Compound & Symmetry & Functional & Bulk modulus [GPa] \\
\hline
Ni2Ti3V(AsO4)6 & P1 & ML-r²SCAN+U & 127 \\
BaSr2Ir & R-3m & ML-r²SCAN+rVV10 & 16.0 \\